Compound  Symmetry  Theory  Heat of formation [eV per atom]
CrN2  P63/mmc  ML-r2SCAN+rVV10  -0.4
La2In3Ag7  P321  ML-r2SCAN  -0.3
Sr6TaSb6Ir  C2/m, No. 12  ML-r2SCAN+rVV10  -0.9
MoTiCsO5F  Ima2, No. 46  ML-r2SCAN  -2.7
AgKSb2O4  C2, No. 5  ML-r2SCAN+rVV10  -1.3
Tc4Al3Si6  Cmmm, No. 65  ML-r2SCAN  -0.5
Hf4Ni2C  Fd-3m  ML-r2SCAN  -0.6
MnGeSb2  I-42d  ML-r2SCAN+rVV10  0.1
SrSiSb2  Ima2, No. 46  ML-r2SCAN+rVV10  -0.5
Gd3V2Sb3O14  Cm  ML-r2SCAN  -2.6
ZnLa8Sr2Ba2O17  P1, No. 1  ML-r2SCAN  -3.3
Au4NiZn5Ca5  P6/mmm, No. 191  ML-r2SCAN  -0.5